Estimates, from a fitted model

ML-estimated enthalpy of formation [eV/atom]
P3121 GaAs0.7P0.3O4: -2.00
Pd₂C: 0.10
Pa3̄ Li₄Ge: -0.34
C2/m Zn₇Sn₃: 0.00
Gd₃Ni₃Se₉Au: -1.10
Cu₀.₉₅Co₀.₀₅AsO₅.₅H₄: -1.14
FeCd: 0.15
CsAl₆: -0.06